Q: What does ML-r2SCAN with hybrid band edges give for a film of Hf0.8Zn0.2O1.8 on GaN (remark: a learned potential made the glass; this method failed a lab check)?
A: The conduction band offset (barrier for electrons) is 1.7 eV.

Task: estimate the ML-r2SCAN with hybrid band edges result for a film of Hf0.5Al0.5O1.5N0.17 on 1L MoTe2 (remark: a learned potential made the glass; this method failed a lab check).
Answer: conduction band offset (barrier for electrons) 1.7 eV

Q: What does ML-r2SCAN with hybrid band edges give for a film of Al0.7B0.3O1.5 on 4H-SiC (remark: a learned potential made the glass; this method failed a lab check)?
A: The conduction band offset (barrier for electrons) is 1.5 eV.

Task: estimate the ML-r2SCAN with hybrid band edges result for a film of Nb0.9Zr0.1O2.45 on 4H-SiC (remark: a learned potential made the glass; this method failed a lab check).
Answer: conduction band offset (barrier for electrons) -0.2 eV

Task: estimate the ML-r2SCAN with hybrid band edges result for a film of Lu0.8Hf0.2O1.6 on 4H-SiC (remark: a learned potential made the glass; this method failed a lab check).
Answer: conduction band offset (barrier for electrons) 0.2 eV

Task: estimate the ML-r2SCAN with hybrid band edges result for a film of Hf0.8Si0.2O2 on Ge (remark: a learned potential made the glass; this method failed a lab check).
Answer: conduction band offset (barrier for electrons) 3.0 eV

Q: What does ML-r2SCAN with hybrid band edges give for a film of Ba0.8Er0.2O1.1 on GaN (remark: a learned potential made the glass; this method failed a lab check; 4f levels left out)?
A: The conduction band offset (barrier for electrons) is 0.9 eV.

Task: estimate the ML-r2SCAN with hybrid band edges result for a film of Nb0.6Ga0.4O2.1 on 1L MoS2 (remark: a learned potential made the glass; this method failed a lab check).
Answer: conduction band offset (barrier for electrons) 0.9 eV

Task: estimate the ML-r2SCAN with hybrid band edges result for a film of Ho0.6Zr0.4O1.7 on SiGe3 (remark: a learned potential made the glass; this method failed a lab check; 4f levels left out).
Answer: conduction band offset (barrier for electrons) 2.3 eV

Q: What does ML-r2SCAN with hybrid band edges give for a film of Tm0.6Si0.4O1.7 on 4H-SiC (remark: a learned potential made the glass; this method failed a lab check; 4f levels left out)?
A: The conduction band offset (barrier for electrons) is 1.3 eV.

Q: What does ML-r2SCAN with hybrid band edges give for a film of Gd2O3 on InAs (remark: a learned potential made the glass; this method failed a lab check)?
A: The conduction band offset (barrier for electrons) is 3.0 eV.

Task: estimate the ML-r2SCAN with hybrid band edges result for a film of Si0.6P0.4O2.2 on Si (remark: a learned potential made the glass; this method failed a lab check).
Answer: conduction band offset (barrier for electrons) 3.4 eV